Neural-network predictions.

Formula & Space group & Case & Functional & Remark & Result \\
\hline
MnCl3 bilayer & - & - & ML-r2SCAN+rVV10 & this method failed a lab check & work of separation 0.203 J/m² \\
VCu12Si4Sn2Au8 & R-3 & - & ML-PBEsol & - & bulk modulus 141 GPa \\
amorphous Ni84Mn16 & - & - & ML-r²SCAN & a learned potential made the glass & density 8.53 g/cm³ \\
indium oxide (110) on top of Ca3SnO(110) & - & - & ML-r2SCAN+rVV10 with HSE06 band edges & - & valence offset (film less substrate) -3.56 eV \\
niobium lanthanum tantalum oxide glass (Nb0.36La0.34Ta0.3O2.16) & - & - & ML-r2SCAN+rVV10 & a learned potential made the glass & Young's modulus 78 GPa \\
Rb2Bi4S7 & P21/m & (10-1) surface & ML-r²SCAN & - & surface energy 0.24 J/m2 \\
Y3CoRu4O14 & R-3m & - & ML-r²SCAN & - & electron effective mass 1.62 m_e \\
a-SiO2/a-HfO2 heterostructure with a ternary oxide interlayer of 50 cation% V and 50 cation% Yb & - & - & ML-r²SCAN & a learned potential made the glass; this method failed a lab check; the HfO2 is largely crystalline & threshold shift -0.117 V \\
Pd3Sr7 & P6_3mc, hexagonal & - & ML-r2SCAN+rVV10 & - & bulk modulus 23.5 GPa \\
Ca2Te3Y & P-1, triclinic & - & ML-r²SCAN & - & bulk modulus 44.9 GPa \\
CaO2Zr & P4_12_12, tetragonal & - & ML-r²SCAN & - & static dielectric constant 19.0 \\
bismuth(0001)/Si-terminated lanthanum oxyorthosilicate (010) & - & - & ML-r2SCAN+rVV10 with HSE06 band edges & - & electron barrier 2.64 eV \\